Estimates for ideal, clean interfaces

estimated r²SCAN+rVV10 gives Nb₃Ge(100) on a MgCN₂(11-20) substrate (remark: this method failed a lab check: work of separation) an ideal work of separation (W_sep) of 1.5 J/m2.

estimated r²SCAN+rVV10 predicts that LaInO₃(100) on a NaInSe₂(11-20) substrate has an ideal work of separation (W_sep) of 1.3 J/m2.

estimated r²SCAN+rVV10 gives P63/mmc Zr(10-11) on P4/mmm TiAl(101) an ideal work of separation (W_sep) of 3.5 J/m2.

estimated r²SCAN+rVV10 predicts that NiSi(111) on a BaZnOS(001) substrate (remark: this method failed a lab check: work of separation) has an ideal work of separation (W_sep) of 0.9 J/m2.

estimated r²SCAN+rVV10 predicts that CrB(111) on a MgSiN₂(100) substrate (remark: this method failed a lab check: work of separation) has an ideal work of separation (W_sep) of 2.5 J/m2.

estimated r²SCAN+rVV10 predicts that TiRe(110) on a NiSb(10-11) substrate has an ideal work of separation (W_sep) of 3.6 J/m2.

estimated r²SCAN+rVV10 gives TiW(110) [bcc (110)] on a Rh(110) substrate an ideal work of separation (W_sep) of 6.2 J/m2.

estimated r²SCAN+rVV10 gives Ag₂F(10-10) on a TaB(001) substrate an ideal work of separation (W_sep) of 3 J/m2.

estimated r²SCAN+rVV10 predicts that V(110) on Na2O(110) (antifluorite structure) (remark: this method failed a lab check: a work of adhesion's change between two substrates) has a separation work of 1.8 J/m2.

estimated r²SCAN+rVV10 gives TaAs(001) on an Ir(110) substrate an ideal work of separation (W_sep) of 5.7 J/m2.

estimated r²SCAN+rVV10 predicts that SrZn₂As₂(0001) on a t-HfO₂(100) substrate has an ideal work of separation (W_sep) of 1.2 J/m2.

estimated r²SCAN+rVV10 gives I4/mmm Ba4Sb2O(101) on P21/m HfSe3(001) an ideal work of separation (W_sep) of 0.6 J/m2.

estimated r²SCAN+rVV10 gives CoSn₂(101) on an Al(111) substrate an ideal work of separation (W_sep) of 1.5 J/m2.

estimated r²SCAN+rVV10 predicts that NbB₂(0001) on a ScAuSn(110) substrate (remark: this method failed a lab check: work of separation) has an ideal work of separation (W_sep) of 3.5 J/m2.

estimated r²SCAN+rVV10 predicts that OsP₂(101) on a CuSbS₂(001) substrate has an ideal work of separation (W_sep) of 1.2 J/m2.

estimated r²SCAN+rVV10 predicts that LaPt₂(111) on a SrSb₂O₆(11-20) substrate (remark: this method failed a lab check: work of separation) has an ideal work of separation (W_sep) of 3.5 J/m2.

estimated r²SCAN+rVV10 predicts that CuS₂(100) on a CuAu(001) substrate has an ideal work of separation (W_sep) of 2 J/m2.

estimated r²SCAN+rVV10 predicts that BaB₂Se₆(001) on a ScN(100) substrate has an ideal work of separation (W_sep) of 0.4 J/m2.

estimated r²SCAN+rVV10 predicts that Pm-3m MgAg(100) on Fm-3m Co2MnSi(111) has an ideal work of separation (W_sep) of 3 J/m2.

estimated r²SCAN+rVV10 predicts that HfO₂(011) (Pbca) on a MgNb₂O₆(100) substrate has an ideal work of separation (W_sep) of 2.2 J/m2.

estimated r²SCAN+rVV10 predicts that P-4m2 Ga2AsP(112) [zincblende (110)] on Pnma GdScO3(100) has an ideal work of separation (W_sep) of 1.5 J/m2.

estimated r²SCAN+rVV10 predicts that body-centered cubic W(111) on a Ge(111) substrate (remark: this method failed a lab check: work of separation) has an ideal work of separation (W_sep) of 3.5 J/m2.

estimated r²SCAN+rVV10 gives Co₂MnGa(100) on a ZnSb(010) substrate (remark: this method failed a lab check: work of separation) an ideal work of separation (W_sep) of 2.5 J/m2.

estimated r²SCAN+rVV10 predicts that Ba₄Sb₂O(101) on a CuInS₂(103) substrate has an ideal work of separation (W_sep) of 1.5 J/m2.